Rough figures, taken from calculations and perturbed at random.

Using approximate HSE06 + spin-orbit coupling, we find that the conduction band offset Ec(Al0.4375Ga0.5625N) − Ec(Al0.6875Ga0.3125N) for the Al0.6875Ga0.3125N–Al0.4375Ga0.5625N heterointerface, (0001) orientation, at the in-plane lattice constant of GaN is -0.1 eV.
The approximate r²SCAN data give the energy of the lowest-lying structure found with net charge +1 and pair distance 4.52 Å, referenced to the closest pair for a Ga_Si-Te_Si pair in Si as about 0.59 eV.
[approximate r²SCAN+rVV10 with HSE06 band edges] The conduction band offset Ec(SbI3) − Ec(SnS) for a SbI3/SnS heterobilayer is -0.96 eV.
Approximate r²SCAN+rVV10 with HSE06 band edges predicts the ΦBp for ErMg (100) deposited on Ga2AsP (100) [zincblende (110)] (remark: this method failed a lab check: a barrier's change between two metals on one substrate; 4f levels left out) to be about 0.56 eV.
The approximate r²SCAN (Ansatz, on a learned potential's structure, mesh ang: 32) value of the E_seg per defect for a Σ3(111) molybdenum grain boundary with sulfur segregated to interstitial site 1 is about -2.1 eV.
According to approximate r²SCAN, the segregation energy at the most favorable site for a solid solution of scandium in iridium at a temperature of 750 K equals -0.95 eV.
For a system consisting of a Hf_Al-Si_Al pair in alpha-Al2O3, the approximate HSE06 metastable transition level ε(3-/2-) measured from the VBM is 7.64 eV.
The approximate HSE06 result for the pairing energy (neutral pair from neutral constituents, isolated defects minus complex) of Al on Sn's site next to Al on Sn's site in rutile SnO2 (P42/mnm) is about -0.02 eV.
The conduction band offset Ec(Ba2ZnN2) − Ec(SiC) that approximate r²SCAN+rVV10 with HSE06 band edges assigns to the Ba2ZnN2 (110)/SiC (110) [F-43m] heterointerface is -0.74 eV.
Next is Au migration by the vacancy mechanism in Cu (Fm-3m, fcc, on Cu's site, paired with a vacancy of Cu), where approximate r²SCAN puts the monovacancy formation energy at 1.18 eV.
In the approximate r²SCAN (Ansatz, on VASP's structure, k points: 4) description of Si-site B at the junction of amorphous Co0.50Si0.50 with Si (sample no. 4, layer 1, site no. 3, local environment: 3 Co, 2 Si), the segregation energy ΔE_seg vs. bulk is 0.4 eV.
Method: approximate HSE06; property: pairing energy (neutral pair from neutral constituents, isolated defects minus complex); structure: a B_Si-Mg_Si pair in 4H-SiC (remark: B_Si–Mg_Si can rearrange into a lower defect); value: about 0.39 eV.
For monolayer ZrSe2 on Pt(110) (remark: the sheet didn't stay whole), the energy per unit area to separate the interface into unrelaxed slabs expected from approximate r²SCAN+rVV10 is about 1.28 J/m².
For a film of Ag (100) on BaSe (100) (remark: this method failed a lab check: work of separation), the separation work at the approximate r²SCAN+rVV10 level of theory is about 0.35 J/m².
The approximate r²SCAN+rVV10 value of the separation work for a film of RuO2 (110) on WB (001) is 2.9 J/m².
The transition level ε(-/0) measured from the VBM obtained with approximate HSE06 for a C_Si-F_O pair in low quartz (SiO2) is about 6.39 eV.
